formula  symmetry  method  r2SCAN-calculated average linear thermal expansivity at T = 300 K [10⁻⁶/K]
CaLaSiPS6  R3  ML-r²SCAN, quasi-harmonic to first order  13.7